Estimates for ideal, clean interfaces

Cmcm TaB(001) on I4/mmm TiH2(101) by surrogate r2SCAN+rVV10 → work of separation 3.45 J/m²
bismuth ferrite (11-20)/lead selenide (110) stack by surrogate r2SCAN+rVV10 → work of separation 1.03 J/m²
I4/m Nb5Te4(110) on P4/nmm ZrSiS(001) by surrogate r2SCAN+rVV10 → work of separation 0.47 J/m²
Ni2In3 (0001)/Sb2Te2Se (0001) stack by surrogate r2SCAN+rVV10 (remark: this method failed a lab check: work of separation) → work of separation 0.6 J/m²